Task: estimate the ML-DFT-r2SCAN result for W$_{15}$MoSc$_{16}$ (C2, No. 5).
Answer: volume 18.9 Å³ per atom